Surrogate-model predictions for materials that may not exist (not simulated directly).

Calculations on RbCaTlCd2I8 (P21/c) with ML-DFT (r2SCAN) yield an electronic permittivity of 3.80.
Calculations on monoclinic Cs4Li4In2Ga2Se5S3 (P2, no. 3) with ML-DFT (r2SCAN) yield an electronic permittivity by r2SCAN of 4.72.
Calculations on La2S3 (R-3c) with ML-DFT (r2SCAN) yield an electronic permittivity of 5.44.
Calculations on orthorhombic Y2Au5F21 (Pca2_1, no. 29) with ML-hybrid DFT (HSE06) yield an electronic permittivity of 2.48.